Calculated results with some random noise added

approximate HSE06 predicts that the nearest-neighbour configuration of N substituting for O and the F_O substitutional defect in β-Ga2O3 (remark: F_O–N_O(+4) may not be converged) has a fixed-charge binding energy (q = +4) of -1.24 eV.
approximate HSE06 predicts that a vacancy left by a missing Ge atom with F on the O sublattice as its nearest neighbour in alpha-quartz GeO2 (space group P3121) (remark: F_O–v_Ge(-3) may not be converged; F_O–v_Ge can rearrange into a lower defect; v_Ge(-4) may not be converged; v_Ge can rearrange into a lower defect) has a binding energy at E_F = the conduction band's bottom of 2.07 eV.
approximate HSE06 predicts that interstitial Si and S occupying one Si site side by side in diamond cubic Si (remark: S_Si–Si_i(0) has rearranged away from the named sites) has a neutral-state association energy of 3.98 eV.
approximate HSE06 predicts that C in place of one O atom next to Mg replacing a Hf atom in polar orthorhombic HfO2 (space group Pca21) (remark: the host may rearrange around C_O(+6); C_O(+6) may not be converged) has a binding energy (positive if they attract) (C_O(+6) + Mg_Hf(-2) → C_O–Mg_Hf(+4)) of 3.11 eV.
approximate HSE06 predicts that the Ga_Hf-V_O complex in HfZrO4 (space group Pc) (an ordered alloy) has a pair binding energy at total charge -3 of 1.52 eV.
approximate HSE06 predicts that F on O's site next to interstitial O in alpha-Al2O3 (space group R-3c) (remark: the host may rearrange around F_O–O_i(+2)) has an energy lowering upon pairing, F_O(+1) + O_i(+1) → F_O–O_i(+2) of 0.18 eV.
approximate HSE06 gives Hf on the Zr site paired with the Zr vacancy in monoclinic ZrO2 (space group P21/c) (remark: the host may rearrange around Hf_Zr–v_Zr(0); Hf_Zr–v_Zr can rearrange into a lower defect; the host may rearrange around v_Zr(0); v_Zr can rearrange into a lower defect) a binding energy (positive if they attract) (Hf_Zr(0) + v_Zr(0) → Hf_Zr–v_Zr(0)) of -0.36 eV.
approximate HSE06 gives a nearest-neighbor pair of a Si_As substitution and Be at a Ga site in zinc-blende GaAs an association energy for Be_Ga(-1) + Si_As(-1) + 2 h⁺ → Be_Ga–Si_As(0) of 0.09 eV.
approximate HSE06 predicts that the C_O substitutional defect in the first coordination shell of W on the In sublattice in bixbyite In2O3 (remark: the host may rearrange around C_O–W_In(+8); C_O–W_In(+8) may not be converged; C_O(+5) may not be converged; a level of C_O–W_In may be missing) has a binding energy of the complex formed via C_O(+5) + W_In(+3) → C_O–W_In(+8) of -4.94 eV.
approximate HSE06 gives a complex of N substituting for O and a Nb_Sn substitution in rutile SnO2 a binding energy (positive if they attract) (N_O(0) + Nb_Sn(+1) → N_O–Nb_Sn(+1)) of -0.21 eV.
approximate HSE06 gives the Ga_Ge-S_Ge pair in diamond-cubic Ge (space group Fd-3m) a defect-pair binding energy for Ga_Ge(-1) + S_Ge(+2) → Ga_Ge–S_Ge(+1) of 1.14 eV.
approximate HSE06 gives substitutional Y on the Al sublattice beside Be at an Al site in wurtzite AlN (space group P63mc) a binding energy associated with Be_Al(0) + Y_Al(0) → Be_Al–Y_Al(0) of 0 eV.